# Approximate values from a learned model for materials that may not exist

## Sn2NiO5 (space group P-1, no. 2)
ML-r2SCAN+U results
remark: without LO-TO splitting
highest zone-center phonon: 712 cm⁻¹